Calculated results with some random noise added

Within approximate HSE, a Ba–vacancy defect pair (BaHf–VO) in monoclinic hafnium oxide (P2₁/c) (remark: the host may rearrange around Ba_Hf–v_O(+2); a lower state of Ba_Hf–v_O(+2) may be missing) is found to have a (2+/0) charge transition level above the VBM of 0.54 eV. An Y–vacancy defect pair (YAl–VO) in sapphire (alumina) was studied in approximate HSE, where its (2+/1+) charge transition level above the VBM equals 3.61 eV. A F–N defect pair (FO–NO) in IGZO (P2/m) (modeled as an ordered alloy) was studied in approximate HSE, where its (1+/0) charge transition level above the VBM equals 1.55 eV. A F–vacancy defect pair (FO–VIn) in bixbyite indium oxide (Ia-3) was studied in approximate HSE (remark: the host may rearrange around F_O–v_In(+2); the host may rearrange around F_O–v_In(+1)), where its (2+/1+) charge transition level above the VBM equals 1.1 eV.